Surrogate-model predictions

Q: What does surrogate r2SCAN give for As_Zn bound to a nearest-neighbour Zn vacancy in the -1 charge state in zinc-blende ZnSe?
A: The kinetic barrier to long-range diffusion is 1.84 eV.

Q: What does ML-estimated HSE06 give for the 1NN complex of Zn occupying one Zr site with Y substituting for Zr in monoclinic ZrO2 (remark: shallow levels aren't counted)?
A: The thermodynamic -1/-3 level above the valence band is 1.67 eV.

Task: estimate the ML-estimated HSE06 result for a complex of As at a Te site and Ti at a Cd site in zinc-blende CdTe (remark: shallow levels aren't counted).
Answer: 0/-1 level, VBM-referenced 1.19 eV

Q: What does surrogate r2SCAN give for As_Si with a neighbouring V_Si in fluorite-type CoSi2?
A: The migration barrier is 1.79 eV.

Q: What does estimated HSE06 give for Cd in place of one Si atom next to Ga replacing a Zr atom in zircon, ZrSiO4?
A: The binding energy (positive if they attract) (between neutral defects) is 1.2 eV.

Q: What does surrogate r2SCAN give for the Ta_Si–V_Si complex in the -2 charge state in SiC (4H)?
A: The long-range migration barrier is 3.3 eV.

Q: What does ML-predicted HSE06 give for Mn on Al's site next to W on Al's site in w-AlN?
A: The E_B (neutral) is 2.45 eV.

Task: estimate the ML-HSE06 result for La substituting for Hf adjacent to the Na_i defect in polar orthorhombic HfO2.
Answer: complex binding energy, La_Hf(-1) + Na_i(+1) → La_Hf–Na_i(0) 0.3 eV

Task: estimate the estimated HSE06 result for a vacant As site and substitutional Lu on the B site side by side in cubic BAs (F-43m).
Answer: binding energy (positive if they attract) (Lu_B(0) + v_As(0) → Lu_B–v_As(0)) 2.22 eV

Task: estimate the surrogate r2SCAN result for Lu_Ru with a neighbouring V_Ru in Ru (P63/mmc) (hcp).
Answer: rate-limiting migration barrier 2.63 eV

Q: What does ML-predicted r2SCAN give for migration of interstitial Ta in HfZrO4 (Pc) (ordered ferroelectric, charge +5)?
A: The energy barrier for diffusion (excluding formation) is 2.51 eV.

Q: What does ML-estimated HSE06 give for Se on interstitial sites [-2] in Al2O3 (R-3c) (corundum)?
A: The energy barrier for diffusion (excluding formation) is 1.83 eV.